ML-r²SCAN+rVV10 predicts that C16H17BrO [P-1] has a CBM effective mass of 6.3 m_0. ML-PBEsol+U predicts that Fe1 O6 Sc2 V1 [P1] has an ε∞ of 5.97. ML-r²SCAN+D3 gives amorphous Ge15Te30Se7S48 (at.%) (remark: a learned potential made the glass) an estimated band gap (tail states excluded) of 1.46 eV. ML-r2SCAN meta-GGA gives a (010) slab of C2 N1 Ti3 [Immm] an E_ads(H) from r2SCAN of -0.24 eV. ML-HSE06 hybrid DFT gives LiNi(SO4)F (lithium nickel fluorosulfate) [P-1] an estimated energy gap of 5.78 eV. ML-HSE06 on a learned potential's paths gives Cu vacancy diffusion in Ca2 Cu1 I2 O2 [P-1] (ion charge: 2, path: the easiest) a migration energy of 1.07 eV. ML-HSE06 hybrid DFT gives Ba4 Nd3 Sc1 Te8 [R-3m] (remark: 4f levels left out) an estimated energy gap of 0.00 eV. ML-r2SCAN meta-GGA predicts that the (103) surface of NiIr2 [Immm] has an E_vac − EF of 5.33 eV. ML-r2SCAN meta-GGA predicts that a (11-20) slab of Li1 Mg6 [P6_3/m] has a surface energy of 0.71 J/m2. ML-r²SCAN and r²SCAN+rVV10 predicts that Cu1 K3 P2 S7 [Pc] has a low-frequency dielectric constant of 7.4. an ML model of a dielectric-dependent hybrid with spin–orbit coupling gives an AgNbO3/K0.5Na0.5TaO3 heterostructure, (001) orientation, at the in-plane lattice constant of SrSn0.75Ti0.25O3 (remark: this method failed a lab check) a valence band step from K0.5Na0.5TaO3 to AgNbO3 of 0.78 eV. ML-r²SCAN+rVV10 predicts that BeSn2N2 [P63/mmc] has a CBM effective mass of 0.32 m_0. ML-r²SCAN+U predicts that Ga1 O8 Ti1 W2 [P-1] has a ΔHf of -2.35 eV/atom. an ML model of the study of a defect (r²SCAN, against HSE06's band edges) predicts that an interstitial H atom in Au1 B16 Cu15 S32 [P-4] (remark: further charges may be stable) has a defect formation energy (DFE) with EF at the center of the band gap, under defect-favoring growth conditions of 1.65 eV. ML-r²SCAN+rVV10 predicts that Cu (001)/Pt2Si (112) (remark: this method failed a lab check) has a work of interfacial separation per unit area of 3.18 J/m2. ML-r2SCAN meta-GGA gives Mg2 N4 Si1 Sn1 [Pmn2_1] a low-frequency dielectric constant of 8.8.